Estimated by a model fitted to DFT

With surrogate HSE06, we obtain for an In_Hf substitution next to a Hf vacancy in monoclinic HfO2 a pair binding energy (In_Hf(0) + v_Hf(+1) → In_Hf–v_Hf(+1)) of 0.71 eV.

With ML-estimated HSE06, we obtain for the O-on-Si substitution next to Cu at an interstitial site in 4H-SiC (P63mc) a binding energy (positive if they attract) (O_Si(0) + Cu_i(+1) → O_Si–Cu_i(+1)) of 1.5 eV.